Approximate values: calculated results with some random noise added.

The Schottky barrier height for electrons obtained with approximate r²SCAN with HSE06 band edges for the 6H-SiC(0001̄)/Lu₅Si₃ interface (remark: this method failed its lab check) is 1.6 eV.
Within approximate HSE06 (VASP, unrelaxed), the energy of segregation from the bulk for S for Si in the film (site 1, with 2 Ti and 2 Si as neighbours) at a contact of amorphous Ti0.50Si0.50 on Si, wide sample 9 comes to about -1.9 eV.
We consider the Nb₂O₅(100) (C2/c)/CsO(011) (Immm) heterojunction, for which the approximate r²SCAN+rVV10 with HSE06 band edges conduction band lineup (Nb₂O₅ measured from CsO) is -2.3 eV.
Approximate PBE0 | the complex formed by boron substituting for magnesium and an oxygen-site vacancy in rocksalt MgO (remark: B_Mg–v_O can rearrange into a lower defect) | (+1/0) CTL above the VBM | 5.5 eV
For Ge on Zr's site next to N on O's site in monoclinic ZrO2 (P21/c), approximate r2SCAN gives the lowest total energy found for defects 4.52 Å apart minus that of the nearest pair in the -1 charge state as about 0.3 eV.
The short answer is that the approximate r²SCAN+rVV10 with HSE06 band edges valence band lineup (CdPSe₃ measured from phosphorene) for 1L-phosphorene/1L-CdPSe₃ (remark: this method failed a lab check: barrier for holes) is -1.5 eV.
This section concerns Zn on Al's site next to interstitial H in wurtzite AlN (P63mc), whose metastable (−1/−2) CTL above the VBM in approximate HSE06 is 2.93 eV.
Approximate r2SCAN | AlAs on GaAs(001) with F incorporated interstitially at the interface (0.78×10¹⁴ per cm²) | interface segregation energy with respect to a bulk-like site in GaAs | about -0.83 eV
At the approximate HSE06 level, the peak energy of the highest guest-atom jump for Ge migration by the vacancy mechanism in TiO2 (P42/mnm, rutile, on Ti's site, paired with a vacancy of Ti, charge -4) is about 1.5 eV.
We consider the NiSi₂(110)–single-layer ZrS₃ interface (remark: this method failed a lab check: a barrier's change between two contacts, against spectra), for which the approximate r²SCAN+rVV10 with HSE06 band edges Schottky barrier height for holes is about 2.16 eV.
We consider zinc occupying Ge or Si lattice sites at the interface of germanium on (111)-oriented silicon (1.95×10¹⁴ per cm²), for which the approximate HSE06 energy for Ge-site substitution in the second atomic layer of Ge with respect to the main interfacial site is 0.05 eV.
For the conduction band lineup (BiOCl measured from Mo₀.₂₅W₀.₇₅S₂) of BiOCl on Mo0.25W0.75S2, approximate r²SCAN+rVV10 with HSE06 band edges yields about -0.65 eV.
The short answer is that the approximate r²SCAN (Ansatz, relaxing) grain boundary segregation energy per defect for a Σ3(112) grain boundary in Cu with S in hole 1 and O in hole 2 and O for its tight atom is about -0.94 eV.
Approximate r²SCAN+rVV10 with HSE06 band edges puts the Schottky barrier height for holes for P42/mnm MoO2(100) on Fm-3m RbF(100) (remark: this method failed a lab check: a barrier's change between two metals on one substrate) at 1.73 eV.
